formula  symmetry  system  functional  remark  result
a-Mg₀.₄₉Si₀.₄₆Ti₀.₀₅O₁.₅₁  -  -  an ML model of a learned potential  -  mass per unit volume 2.7 g/cm³
Fd-3m MgSc2S4(100) on Pnma GeS(001)  -  -  ML-r²SCAN+rVV10 with HSE06 band edges  -  valence-band offset (MgSc₂S₄ minus GeS) -1.7 eV
Ni3Au  Pm-3m  (111) surface  ML-RPBE  -  RPBE ΔE_ads(*H) -0.4 eV
PtCoO₂(01-12)/PtS₂(0001)  -  -  ML-r²SCAN+rVV10  this method failed a lab check  work of separation per unit area 0.8 J/m²